Neural-network predictions for possibly hypothetical materials (not simulated directly)

Crystal & Symmetry & Case & Method & Remark & Result \\
\hline
amorphous Hf75Lu9Zr8Ta8 oxide & - & - & ML-r²SCAN & a learned potential made the glass & static dielectric constant 19.3 \\
Na$_2$Ga$_2$GeS$_6$ & C2 & - & ML-r²SCAN & - & hole mass 1.55 m_e \\
SnSiTe$_2$ & Cm & pair of Sn_Si and Si_Sn antisite defects, charge: 0 & ML-r2SCAN+rVV10 & - & energy to exchange two nearby atoms -0.13 eV \\
1L-PdSe$_2$ on a NiSi$_2$ (110) electrode & - & - & ML-r2SCAN+rVV10 & - & unrelaxed work of separation 1.46 J/m² \\
largely disordered Ag$_3$Sr on an Al$_2$O$_3$ substrate, with 7 O/nm² at the interface & - & - & ML-r²SCAN & a learned potential made the glass & unrelaxed work of separation 2.79 J/m² \\
tetragonal MnAl (001)/cubic SiC$_2$N$_4$ (100) interface & - & - & ML-r2SCAN+rVV10 with HSE06 band edges & this method failed a lab check & electron barrier 2.73 eV \\
monolayer WSSe (Se side down) on TiN(100) & - & - & ML-r2SCAN+rVV10 with HSE06 band edges & this method failed a lab check & electron barrier 0.27 eV \\
NiAl (110) bonded to Ga$_2$O$_3$ (0001) (corundum type) & - & - & ML-r2SCAN+rVV10 with HSE06 band edges & - & electron barrier 0.93 eV \\
Si$_{30.7}$Sr$_{5.4}$O$_{58.2}$N$_{5.8}$ glass & - & - & ML-r²SCAN & a learned potential made the glass & predicted gap with tail states 3.80 eV \\
SrZnAsF & P4/nmm & - & ML-r2SCAN and HSE06 & - & static permittivity 15.4 \\
cubic TiN (100)/rhombohedral Al$_2$O$_3$ (0001) interface & - & - & ML-r2SCAN+rVV10 with HSE06 band edges & this method failed a lab check & electron barrier 3.61 eV \\
cubic CdSe (111)A/PbS (110) (F-43m) heterointerface & - & - & ML-r2SCAN+rVV10 with HSE06 band edges & - & valence offset (film less substrate) -0.58 eV \\
Sn$_2$ZnO$_3$ & Imm2 & O self-interstitial & ML-r2SCAN with HSE06 band edges & further charges may be stable & transition level above valence band (+1/0) 0.27 eV \\
La$_4$Ni$_3$Si & Pmm2 & - & ML-r²SCAN & - & energy of formation -0.40 eV/atom \\
R-3 La4Ti3O12(10-14) on P-3m1 AgScSe2(10-14) & - & - & ML-r2SCAN+rVV10 & this method failed a lab check & work of separation 1.26 J/m² \\
FeTe2 & Pnnm & - & ML-r2SCANh & - & static permittivity 23.7 \\